TmHfNb3MoS10 (space group Cm) / ML-r²SCAN+rVV10 / hole effective mass mp*: 1.06 m_e
In5Se5Cl (space group P2_1/m) / ML-r²SCAN / hole effective mass mp*: 0.73 m_e
BaMnF6 (space group R-3) / ML-r²SCAN+U / hole effective mass mp*: 7.5 m_e
Ca2ZrO4 (space group I4/mmm) / ML-r²SCAN, without spin-orbit coupling, averaged at 300 K, over all directions / avg. mh*: 1.50 m_e
Ca2Ac2S5 (space group Pm) / ML-r²SCAN+rVV10 / hole effective mass mp*: 0.98 m_e
C24H20I2N4O10 (space group P-1) / ML-r²SCAN+rVV10 / hole effective mass mp*: 8.7 m_e
C20H22B2F2O14 (space group P-1) / ML-r²SCAN+rVV10 / hole effective mass mp*: 7.5 m_e
Cu3Ga2VO6 (space group C2/m) / ML-r²SCAN+U / hole effective mass mp*: 4.6 m_e
TlHCl2 (space group R3m) / ML-r²SCAN+rVV10 / hole effective mass mp*: 1.07 m_e
HoLuF6 (space group Fm-3m) / ML-r²SCAN / hole effective mass mp*: 3.8 m_e
C14H9Cl3N2 (space group P-1) / ML-r²SCAN+rVV10 / hole effective mass mp*: 7.1 m_e
scandium(III) tellurite (Sc2(TeO3)3) (space group P6_3/m) / ML-r²SCAN / hole effective mass mp*: 7.3 m_e
CsAcO2 (space group Fd-3m) / ML-r²SCAN+rVV10, averaged at 300 K / avg. mh*: 1.40 m_e
KSrTaS4 (space group R-3m) / ML-r²SCAN+rVV10 / hole effective mass mp*: 1.24 m_e
praseodymium pyrosilicate (Pr2Si2O7) (space group P2_1/c) / ML-r²SCAN / hole effective mass mp*: 4.2 m_e
Rb2ReBr4F2 (space group C2/m) / ML-r²SCAN+rVV10 / hole effective mass mp*: 4.6 m_e
Ca5N2S2 (space group C2/m) / ML-r²SCAN+rVV10 / hole effective mass mp*: 1.79 m_e
CsUBO4 (space group P2_1/m) / ML-r²SCAN / hole effective mass mp*: 19.8 m_e
Na3Al3I8Cl4 (space group Pnma) / ML-r²SCAN+rVV10 / hole effective mass mp*: 4.2 m_e
Ca2LaSbO6 (space group P21/c) / ML-r²SCAN / hole effective mass mp*: 3.8 m_e
SrVCrAsO8 (space group P1) / ML-r²SCAN+U / hole effective mass mp*: 7.0 m_e
RbNa2TaSe4 (space group I-42m) / ML-r²SCAN+rVV10 / hole effective mass mp*: 1.61 m_e
americium diiodide (AmI2) (space group Pmn2_1) / ML-r²SCAN+rVV10 / hole effective mass mp*: 15.6 m_e
Al2H5O3Nb (space group P6_3) / ML-r²SCAN+rVV10 / hole effective mass mp*: 2.30 m_e